Sr$_{3}$MgRu$_{2}$O$_{9}$ (#164) by ML-r²SCAN => hole effective mass 2.79 m_e
junction between β-Al$_{x}$In$_{1-x}$GaO$_{3}$ (x = 0.5) and β-(In$_{x}$Ga$_{1-x}$)$_{2}$O$_{3}$ (x = 0.25) on β-Al$_{0.25}$Ga$_{1.75}$O$_{3}$(010) by an ML model of a dielectric-dependent hybrid + spin-orbit coupling (remark: this method failed a lab check) => conduction band offset ΔE$_{c}$ (positive if lower in β-Al$_{0.5}$In$_{0.5}$GaO$_{3}$) -0.38 eV
Sb$_{2}$CuAl$_{7}$ (#115) by ML-r²SCAN => ħω_p 5.13 eV
antifluorite beryllium carbide (111) on β-BaB$_{2}$O$_{4}$(11$\bar{2}$0) by ML-r2SCAN+rVV10 with HSE06 band edges => valence band offset ΔE$_{v}$ (positive if lower in BaB$_{2}$O$_{4}$) 4.72 eV
beryllium sulphide (#186) by ML-r2SCAN+rVV10 => isotopically pure average lattice thermal conductivity at room temperature (r2SCAN, BTE) 147 W m-1 K-1
junction between β-(Al$_{x}$Ga$_{1-x}$)$_{2}$O$_{3}$ (x = 0.25) and β-Al$_{0.25}$In$_{0.25}$Ga$_{1.5}$O$_{3}$ on β-Al$_{1.5}$In$_{0.25}$Ga$_{0.25}$O$_{3}$($\bar{2}$01) by an ML model of a dielectric-dependent hybrid + spin-orbit coupling (remark: this method failed a lab check) => valence band offset ΔE$_{v}$ (positive if lower in β-Al$_{0.25}$In$_{0.25}$Ga$_{1.5}$O$_{3}$) -0.21 eV
Pr$_{2}$ZrS$_{5}$(011) (#62) by an ML model of the study of adsorption in HSE06 (starting from r2SCAN+rVV10's structures) => E$_{ads}$ of CO (HSE06) -0.42 eV
AlSb/In0.3125Al0.3125Ga0.375Sb on InAs(001) by ML-HSE06 + spin-orbit coupling (remark: this method failed a lab check) => conduction band offset ΔE$_{c}$ (positive if lower in AlSb) -0.18 eV
La$_{3}$NTe$_{3}$ (#12) by ML-r2SCAN+rVV10 => electron effective mass m* 0.69 m_e
WC-type zirconium monotelluride (11$\bar{2}$0)/tetragonal tin(IV) fluoride (001) stack by ML-r2SCAN+rVV10 with HSE06 band edges (remark: this method failed a lab check) => n-type Schottky barrier -0.03 eV
NbCrMn (#74) by ML-r²SCAN => ΔE$_{f}$ 0.09 eV atom⁻¹
Y24Al7ReO48 (P1), Re migration by the vacancy mechanism, charge: 2, path: the easiest by ML-r2SCAN on a learned potential's paths => E$_{mig}$ 2.81 eV